Mo3P2Te (P-6m2) / ML-DFT (r2SCAN) / estimated band gap 0.00 eV
AgPS (Pnma), H_i defect, in the growth regime where the defect forms most readily / ML-r²SCAN with HSE06 band edges (remark: further charges may be stable) / defect formation energy with E_F halfway between the VBM and CBM 1.46 eV
NaInS2(10-14)/SiGe(110) heterointerface, lattice match 2 / ML-r²SCAN+rVV10 with HSE06 band edges / hole barrier from NaInS2 into SiGe -2.32 eV
amorphous Nb39Ti33Te28 oxide / ML-r²SCAN+rVV10 (remark: a learned potential made the glass) / tensile modulus 73 GPa
In7Ge3 (P2/m) / ML-r²SCAN, quasi-harmonic to first order / average linear CTE at 300 K (r2SCAN) 19.5 ×10⁻⁶ K⁻¹
RbLaMnWO6 (P2_1) / ML-r²SCAN+U / hole effective mass m_p* 11.7 mₑ
Ca2Au2In(100) slab (P4/mbm) / ML-DFT (r2SCAN) / vacuum work function 3.51 eV
AgNiPtO4 (Imma) / ML-r²SCAN+U / ω_p 1.23 eV
Ge–Si–Te glass (27 at.% Ge, 8 at.% Si and 65 at.% Te) / an ML model of a learned potential / mass density 5.04 g/cm³
MnIrPdPt (P4mm) / ML-DFT (r2SCAN) / shear modulus G 102 GPa
Be31FeS32 (Fmm2) / ML-r²SCAN0 / estimated band gap 3.93 eV
ZnTe/MgSe0.8125Te0.1875 on Zn0.125Cd0.875Se(001) / ML-HSE06 + spin-orbit coupling (remark: this method failed a lab check) / electron barrier from ZnTe into MgSe0.8125Te0.1875 -0.31 eV
YSb2PbBrO6 (R3) / ML-hybrid DFT (HSE06) / estimated band gap 3.68 eV
LuY(BO3)2 (R-3) / ML-r²SCAN0 / high-frequency dielectric constant ε_∞ 2.98
Ga7AlAs8 (F-43m), Li on Al's site / ML-hybrid DFT (HSE06) (remark: further charges may be stable) / (+1/0) defect level above the top of the valence band 0.02 eV
Ge–Si–Se glass (10 at.% Ge, 7 at.% Si and 83 at.% Se) / ML-hybrid DFT (HSE06) (remark: a learned potential made the glass) / estimated E_g (without band tails) 2.39 eV
Ga–Ge–Te glass (22 at.% Ga, 16 at.% Ge and 62 at.% Te) / ML-hybrid DFT (HSE06) (remark: a learned potential made the glass) / estimated E_g (without band tails) 1.43 eV
Ge–Te–S glass (7 at.% Ge, 14 at.% Te and 79 at.% S) / ML-r²SCAN+rVV10 (remark: a learned potential made the glass) / formation energy per atom (E_form) 0.05 eV atom⁻¹
Si–Sb–Te glass (7 at.% Si, 9 at.% Sb and 84 at.% Te) / an ML model of a learned potential / mass density 5.62 g/cm³
LiCoAl2 (Fm-3m) / ML-hybrid DFT (HSE06) / estimated band gap 0.00 eV
ceria(110) covered by gold(111) / ML-r²SCAN+rVV10 (remark: this method failed a lab check) / work of separation (WoS) 0.78 J m⁻²
Cu2GeTe3 (Pnnm), (011) surface / ML-DFT (r2SCAN) / specific surface energy 0.25 J m⁻²
potassium hexachlorostannate (100)/ruthenium diantimonide (101) heterointerface / ML-r²SCAN+rVV10 with HSE06 band edges / hole barrier from K2SnCl6 into RuSb2 -3.12 eV
BaSn0.5Ge0.5O3/BaZr0.25Ti0.75O3 interface, (001) orientation, at the in-plane lattice constant of BaSn0.5Ge0.5O3 / an ML model of a dielectric-dependent hybrid + spin-orbit coupling (remark: this method failed a lab check) / electron barrier from BaSn0.5Ge0.5O3 into BaZr0.25Ti0.75O3 1.48 eV
Ge/AlAs0.8125P0.1875 on Si0.5Ge0.5(001) / ML-HSE06 + spin-orbit coupling (remark: this method failed a lab check) / hole barrier from Ge into AlAs0.8125P0.1875 1.33 eV
monolayer PbI2 on Ti(10-11) / ML-r²SCAN+rVV10 / W_ad (unrelaxed) 2.92 J m⁻²
BaCuNbSe4 (I4/mmm) / ML-r²SCAN+rVV10 / E_f -1.14 eV atom⁻¹
W3Al electrode on a-HfO2, with 4.5 O/nm² at the interface / ML-DFT (r2SCAN) (remark: a learned potential made the glass; this method failed a lab check) / metal gate effective work function 4.03 eV
Hf3CaP (Pm-3m), neutral Ca vacancy, Ca-rich / ML-DFT (r2SCAN) / energy of formation 1.31 eV
HoRu2Te2 (R3), neutral Ho vacancy, Ho-rich / ML-DFT (r2SCAN) / energy of formation 3.58 eV
GaHfMnZn (F-43m) / ML-DFT (r2SCAN) / E_f -0.22 eV atom⁻¹
Rb3(TaF6)F (P4/mbm) / ML-DFT (r2SCAN) / hole effective mass m_p* 27.1 mₑ